Task: estimate the ML-r2SCAN+rVV10 result for C12H19NNiSi (space group #2).
Answer: m_h 12.8 m_0

Task: estimate the ML-DFT-r2SCAN result for SrBeSiO4 (space group #91).
Answer: m_h 2.62 m_0

Task: estimate the ML-r2SCAN+rVV10 result for the thallium calcium bromide Tl2CaBr4 (space group #55).
Answer: m_h 1.08 m_0

Task: estimate the ML-r2SCAN+rVV10 result for K2Ba4SbAsO2 (space group #63).
Answer: m_h 0.48 m_0

Task: estimate the ML-DFT-r2SCAN result for In4AlN5 (space group C2221).
Answer: m_h 1.30 m_0

Q: What does ML-r2SCAN+rVV10 give for the potassium lithium lead chloride KLiPbCl6 (space group #149)?
A: The m_h is 10.2 m_0.

Q: What does ML-r2SCAN+rVV10 give for Mg2TeS3 (space group Cmc21)?
A: The m_h is 1.24 m_0.

Task: estimate the ML-DFT-r2SCAN result for MgGeP (space group #12).
Answer: m_h 0.38 m_0